# Properties predicted by machine learning (not first-principles results)

Ca3Ga2S6 (R-3c) by ML-HSEsol => predicted E_gap 3.44 eV